Machine-learning estimates for materials that may not exist (not first-principles results).

Calculations on Hf<sub>2</sub>Zr<sub>3</sub>C<sub>4</sub> [C2/m, #12] with ML-DFT (r2SCAN) yield a formation enthalpy of -0.96 eV atom⁻¹.
With ML-DFT (r2SCAN), we obtain for Al<sub>3</sub>Mn<sub>4</sub>Fe<sub>14</sub>Ga<sub>4</sub>Sn<sub>14</sub> [Cmmm, #65] a formation enthalpy of 0.00 eV atom⁻¹.
With ML-DFT (r2SCAN), we obtain for TaNb<sub>6</sub>Al [I4/mmm, #139] a formation enthalpy of -0.07 eV atom⁻¹.
With ML-r2SCAN+rVV10, we obtain for LiTl<sub>2</sub>PaO<sub>4</sub> [P2/m, #10] an effective mass (holes) of 0.79 m0.